Rough figures, taken from calculations and perturbed at random

When the nearest-neighbour configuration of an interstitial H atom and the O_N substitutional defect in wurtzite GaN is calculated with approximate HSE06, the transition level below conduction band (+2/0) is 1.23 eV. We ran approximate HSE06 on one C atom in place of a host O atom as a nearest neighbour of an interstitial F atom in quartz (SiO2) (P3221) (remark: C_O–F_i can rearrange into a lower defect) and found that its +1/0 thermodynamic level below the CBM is 4.8 eV.